These calculated values have been blurred a little, so none is exact

Ga migration by the interstitial mechanism in HfSiO4 (space group I41/amd) (zircon-type, charge +1) was studied in approximate r2SCAN, where its migration energy (along [0 0 1]) equals 0.26 eV.